Surrogate-model predictions

Within estimated r2SCAN+rVV10, hcp Tl (0001) deposited on tetragonal InGaSb2 (100) [zincblende (110)] (remark: this method failed a lab check: work of separation) is found to have a work of separation W_sep of 0.64 J/m^2.